{"formula": "Y₂Ir₃In₂", "sg": "R3̄m, #166", "xc": "ML-r2SCAN", "CIELAB lightness L*": 77.2}
{"formula": "NaTlS2", "sg": "Pna21", "case": "(121) surface, from the bulk band edges", "xc": "ML-r2SCAN+rVV10", "EA [eV]": 4.33}
{"formula": "OIrPdZn", "sg": "F4̄3m, #216", "xc": "ML-r2SCAN", "reflectance at a wavelength of 450 nm [%]": 49.2}
{"formula": "V₂CuIn", "sg": "I4/mmm, #139", "xc": "ML-r2SCAN", "max. plasma freq. [eV]": 3.73}
{"formula": "LiCa₂YSe₄", "sg": "P2/m, #10", "xc": "ML-r2SCAN + spin-orbit coupling", "conduction-band spin-splitting coefficient α [eV Å]": 0.0000}
{"formula": "Sr₃P₄SeS₉", "sg": "P1̄, #2", "case": "at 300 kelvin", "xc": "ML-r2SCAN+rVV10", "heat capacity at constant volume (C_v) [MJ/(m³ K)]": 1.50}
{"formula": "Rb₂Ag₂HgBr₆", "sg": "C2/m, #12", "xc": "ML-r2SCAN+rVV10 shifted to the HSE06 gap", "birefringence Δn at long wavelengths": 0.127}
{"formula": "La2Hf2O7", "sg": "Fd-3m", "case": "Zr on La's site, in the growth that favours it most", "xc": "ML-r2SCAN with HSE06 band edges", "remark": "further charges may be stable", "formation energy at the VBM for charge state -1 [eV]": 6.29}
{"formula": "Ni₅Al₂Ge", "sg": "Cmmm, #65", "xc": "ML-r2SCAN", "imaginary part of the interband dielectric function at 2 eV": 16.1}
{"formula": "Ca2La2Zr3Zn2O13", "sg": "Pna21", "xc": "ML-r2SCAN + spin-orbit coupling", "spin-orbit-induced spin splitting in the valence band [meV]": 0.03}
{"formula": "NaLiCuSb", "sg": "Pmn2₁, #31", "xc": "ML-DD-r2SCANH with spin-orbit coupling", "difference between the lowest direct and fundamental band gaps (E_dir − E_g) in DD-r2SCANH [eV]": 0.386}
{"formula": "barium triselenide", "sg": "P4̄2₁m, #113", "xc": "ML-r2SCAN+rVV10 and r2SCAN", "maximum thickness-shear-mode (TSM) coupling coefficient k² [%]": 1.1}